Machine-learning estimates, not calculations

Fm-3m SnTe(100)/Pm-3m KMgF3(100) stack | estimated r²SCAN+rVV10 | interfacial work of separation: 0.27 J m-2
Pnma PdSi(101) on P-3m1 CaZn2As2(0001) | estimated r²SCAN+rVV10 (remark: this method failed a lab check: work of separation) | interfacial work of separation: 1.37 J m-2
P63/mmc Tm(0001) on P6422 TaSi2(10-10) | estimated r²SCAN+rVV10 | interfacial work of separation: 3.63 J m-2
Pm-3m LaZn(110)/P-4m2 InGaAs2(100) [zincblende (110)] stack | estimated r²SCAN+rVV10 (remark: this method failed a lab check: work of separation) | interfacial work of separation: 1.84 J m-2
P4_2/mnm MoO2(101)/F-43m ZnS(110) stack | estimated r²SCAN+rVV10 (remark: this method failed a lab check: work of separation) | interfacial work of separation: 0.73 J m-2
Pm-3m YPt3(100)/Pnma Bi2S3(100) stack | estimated r²SCAN+rVV10 (remark: this method failed a lab check: work of separation) | interfacial work of separation: 1.65 J m-2
Pm-3n V3Si(110)/Pnma Cr3C(010) stack | estimated r²SCAN+rVV10 | interfacial work of separation: 5.89 J m-2
P2_1/c SrBiO3(011)/Pn-3m Cu2O(111) stack | estimated r²SCAN+rVV10 | interfacial work of separation: 1.38 J m-2